{"compound": "alpha-BaCu2Se2", "system": "interstitial H (H_i)", "method": "ML-HSE06 hybrid DFT", "remark": "further charges may be stable", "(0/-1) charge transition level above the VBM [eV]": 0.79}
{"compound": "amorphous Hf46Ag15Te39", "method": "ML-r2SCAN with HSE06's shift", "remark": "a learned potential made the glass; this method failed a lab check", "estimated Tauc gap [eV]": 1.92}
{"compound": "Y6AgGa2O14", "space_group": "P1", "method": "ML-HSE06 hybrid DFT", "estimated bandgap energy [eV]": 1.64}
{"compound": "CsMgAs", "space_group": "P1", "method": "ML-G0W0 with spin-orbit coupling", "estimated bandgap energy [eV]": 1.93}
{"compound": "CNAS (Al3Ca3NbO14Si2)", "system": "Nb vacancy (V_Nb)", "method": "ML-r2SCAN with HSE06 band edges", "remark": "further charges may be stable", "(0/-1) charge transition level above the VBM [eV]": 1.94}
{"compound": "thallium niobium oxide (Tl4Nb4O13)", "space_group": "F-43m", "method": "ML-DFT (PBEsol)", "ρ(300 K) [μΩ-cm]": 90}
{"compound": "lanthanum technetium germanide (LaTc2Ge2)", "space_group": "I4/mmm", "system": "(001) facet", "method": "ML-RPBE", "*CH3 adsorption energy ΔE from RPBE [eV]": 0.75}
{"compound": "Cs2RbInF6", "space_group": "Fm-3m", "system": "(331) surface", "method": "ML-r2SCAN meta-GGA", "surface energy per unit area [J/m2]": 0.36}
{"compound": "Bi(HSeO3)(SeO3)", "space_group": "Cmc21", "method": "ML-r2SCAN and r2SCAN+rVV10", "ε_inf": 3.63}
{"compound": "Cl2GaP2Si2", "space_group": "R3m", "method": "ML-r2SCAN+rVV10", "modulus of rigidity [GPa]": 19.3}
{"compound": "glassy 70.2MgO–25.1SiO2–4.7Sc2O3 (mol%)", "method": "ML-r2SCAN meta-GGA", "remark": "a learned potential made the glass", "estimated E_g including tail states [eV]": 3.99}
{"compound": "glassy Mg0.6Si0.4O0.7N0.467", "method": "ML-HSE06 hybrid DFT", "remark": "a learned potential made the glass", "estimated E_g including tail states [eV]": 3.81}
{"compound": "F-43m AgI(100) on P213 LiAl(100)", "method": "ML-r2SCAN+rVV10", "remark": "this method failed a lab check", "ideal work of separation [J/m2]": 0.93}
{"compound": "Ca10Hf5La6Se24Y3", "space_group": "R-3m", "method": "ML-optB88-vdW", "ΔE_f [eV atom⁻¹]": -1.91}
{"compound": "Pd-In-Al compound PdInAl", "space_group": "P4/nmm", "method": "ML-r2SCAN meta-GGA", "modulus of rigidity [GPa]": 29.7}
{"compound": "C12H12Br4Cu2B6", "space_group": "C2/c", "system": "(110) surface", "method": "ML-r2SCAN+rVV10", "surface energy per unit area [J/m2]": 0.14}
{"compound": "TiCuZn11", "space_group": "C2/m", "method": "ML-r2SCAN meta-GGA", "bulk modulus B [GPa]": 109}
{"compound": "Sm-Mn-Ga-Ni compound Sm3MnGa4Ni6", "space_group": "I-4m2", "system": "(101) facet", "method": "ML-r2SCAN meta-GGA", "surface energy per unit area [J/m2]": 1.53}
{"compound": "Ir8Os", "space_group": "I4/mmm", "method": "ML-r2SCAN meta-GGA", "bulk modulus B [GPa]": 367}
{"compound": "iron indium fluoride (Fe3InF7)", "space_group": "Cm", "method": "ML-r2SCAN meta-GGA", "bulk modulus B [GPa]": 54}
{"compound": "calcium zinc beryllium sulfide (CaZnBe2S4)", "space_group": "I-42m", "system": "(102) facet", "method": "ML-r2SCAN meta-GGA", "ionisation energy [eV]": 5.85}
{"compound": "lead vanadium oxide (Pb2V3O9)", "space_group": "Cc", "method": "ML-r2SCAN+U", "estimated bandgap energy [eV]": 1.63}
{"compound": "PtPaSe", "space_group": "P213", "method": "ML-r2SCAN meta-GGA", "ρ(300 K) [μΩ-cm]": 142}
{"compound": "crystalline HfTiN2/a-ZrO2 interface", "method": "ML-r2SCAN meta-GGA", "remark": "a learned potential made the glass", "work of adhesion W_ad for rigid separation [J/m2]": 2.58}